Values estimated by a neural network for real and hypothetical materials (not first-principles results).

Formula & Space group & Method & Result \\
\hline
Ca2Ir3PtSn4 & R3m & ML-r²SCAN & plasma energy ħω_p 3.80 eV \\
Hf₃Al₃Co₁₆Au₂ intermetallic & No. 6 & ML-r²SCAN & plasma energy ħω_p 2.65 eV \\
Ti₄Rh₃Al₂ intermetallic & No. 12 & ML-r²SCAN & plasma energy ħω_p 2.27 eV \\
Hf3Zn2Al4 & P4mm & ML-r²SCAN & plasma energy ħω_p 3.77 eV \\
LaRh₂GaAu intermetallic & No. 129 & ML-r²SCAN & plasma energy ħω_p 3.53 eV \\
Ca₅IrAu₂ intermetallic & No. 55 & ML-r²SCAN & plasma energy ħω_p 2.57 eV \\
Zr₆BaSb₂ (zirconium barium antimonide) & No. 189 & ML-r²SCAN & plasma energy ħω_p 2.07 eV \\
GdMg₃Al₁₀Fe₃Ir₂ & No. 2 & ML-r²SCAN & plasma energy ħω_p 2.13 eV \\
Th4GeSb3 & Cmmm & ML-r²SCAN & ħω_p (r²SCAN) 3.73 eV \\
Nb₅Al₂Ga₂Pd₈Ru₆ & No. 12 & ML-r²SCAN & plasma energy ħω_p 2.59 eV \\
Ca₆Pt₅ intermetallic & No. 71 & ML-r²SCAN & plasma energy ħω_p 3.27 eV \\
LaTeSn2 & R-3m & ML-r²SCAN & plasma energy ħω_p 4.56 eV \\